Estimates for ideal, clean interfaces

{"compound": "W5Si3(110)/Cu3Al(100) interface", "method": "ML-r2SCAN+rVV10", "ideal work of separation [J/m^2]": 3.67}
{"compound": "Ta-terminated Ta2B(001)–Be(0001) interface", "method": "ML-r2SCAN+rVV10", "remark": "this method has passed no lab check, and failed one on pairs that react", "ideal work of separation [J/m^2]": 4.14}
{"compound": "RuSi(100)/MgSb2O6(100) interface", "method": "ML-r2SCAN+rVV10", "ideal work of separation [J/m^2]": 2.23}
{"compound": "Ru(0001) on Ta2O5(110) (B-type pentoxide structure)", "method": "ML-r2SCAN+rVV10", "remark": "this method failed a lab check: a work of adhesion's change between two substrates", "ideal work of separation [J/m^2]": 1.48}